ML estimates for known or invented materials (not calculations):

[ML-DFT-r2SCAN] MnGa2F6 [Pnma], (001) slab: surface energy γ = 0.36 J/m2